For C6FeMnN6Rb2: ML-estimated mean atomic volume ≈ 18.00 Å³
For C0.08O2Si0.92 (No. 92): ML-estimated heat conductivity ≈ 0.0430 W/(cm K)
For Br13Cs6HTb2: ML-estimated C11 ≈ 31.5 gigapascals
For Ni23Al6: ML-estimated energy of formation ≈ -0.26 eV per atom